Learned estimates of DFT results for possibly hypothetical materials

Q: What does ML-HSE06 hybrid DFT give for VLiAs2Se6 (No. 5)?
A: The predicted energy band gap is 1.13 eV.

Task: estimate the ML-HSE06 hybrid DFT result for Al12Ca8O24SSe (No. 215).
Answer: predicted energy band gap 4.39 eV

Q: What does ML-HSE06 hybrid DFT give for SnLiLaTeSe2 (No. 2)?
A: The predicted energy band gap is 1.72 eV.

Task: estimate the ML-GW (G0W0@HSE06) result for RuGa2O7 (No. 2).
Answer: predicted energy band gap 1.89 eV

Task: estimate the ML-HSE06 hybrid DFT result for Ga4RaSe7 (No. 31).
Answer: predicted energy band gap 2.67 eV

Q: What does ML-HSE06 hybrid DFT give for Ru3Re3ZnSr2O18 (No. 11)?
A: The predicted energy band gap is 0.33 eV.

Task: estimate the ML-HSE06 hybrid DFT result for TiBr2Cl (No. 38).
Answer: predicted energy band gap 2.48 eV

Task: estimate the ML-HSE06 hybrid DFT result for CeSrSb2 (No. 166).
Answer: predicted energy band gap 0.71 eV

Task: estimate the ML-HSE06 hybrid DFT result for hexagonal β-copper(I) thiocyanate.
Answer: predicted energy band gap 3.20 eV

Task: estimate the ML-HSE06 hybrid DFT result for Sn2UNa2S6 (No. 12).
Answer: predicted energy band gap 1.17 eV

Q: What does ML-HSE06 hybrid DFT give for W4Ni2La4O19 (No. 134)?
A: The predicted energy band gap is 1.18 eV.

Q: What does ML-HSE06 hybrid DFT give for Cs4Zn3Si3Sn8O19 (P21)?
A: The predicted energy band gap is 3.01 eV.

Task: estimate the ML-HSE06 hybrid DFT result for PtSr18Si6Ge2O36 (No. 69).
Answer: predicted energy band gap 3.94 eV

Q: What does ML-GW (G0W0@r²SCAN) give for Li3Mg2NpCr4S12 (P21)?
A: The predicted energy band gap is 1.61 eV.

Task: estimate the ML-HSE06 hybrid DFT result for Te2Mo6As9P3O48 (R3).
Answer: predicted energy band gap 2.88 eV

Q: What does ML-HSE06 hybrid DFT give for BaRhF5 (I41)?
A: The predicted energy band gap is 3.44 eV.